Machine-learning estimates, not calculations

Crystal; Space group; Case; Method; Remark; Result
HfZrO4; Pc; V_O defect in the first coordination shell of Be occupying one Zr site, an ordered alloy; surrogate HSE06; -; pair binding energy at total charge +2 1.8 eV
diamond cubic Si; Fd-3m; complex of a P atom occupying a Si site and a Co_i interstitial; estimated HSE06; -; energy gain upon P_Si(+1) + Co_i(+1) → P_Si–Co_i(+2) -0.53 eV
rutile (TiO2); -; nearest-neighbor pair of Ga in place of one Ti atom and C in place of one O atom; estimated HSE06; -; charge-conserving binding energy for C_O(-2) + Ga_Ti(-1) → C_O–Ga_Ti(-3) 0.02 eV
C-type Y2O3; -; Se_O substitutional defect and an interstitial C atom on neighbouring sites; ML-HSE06; shallow levels aren't counted; transition level above valence band (0/-1) 3.78 eV